Estimated by a model fitted to DFT

m-hafnium oxide, complex formed by sodium replacing hafnium and zirconium replacing hafnium by ML-predicted hybrid DFT (HSE06) (remark: shallow levels aren't counted) => trap depth Ec − Et (-/0) 4.84 eV
alumina (R-3c), vacancy-mediated selenium diffusion on the oxygen sublattice, corundum, net charge 0 by ML-DFT (r2SCAN) => migration barrier 4.97 eV